Bi3O2N6 (P-1, #2) by ML-r2SCAN+U -> bulk elastic modulus 42 GPa
Ag4Se3 (P6_3/m, #176), (10-10) face by ML-r²SCAN -> surface formation energy 0.2 J m⁻²